Estimates for ideal, clean interfaces

compound & functional & work of separation W$_{sep}$ [J/m^2] \\
\hline
Rh$_2$S$_3$(100) with a ZnCl$_2$(010) overlayer & ML-estimated r²SCAN+rVV10 & 0.95 \\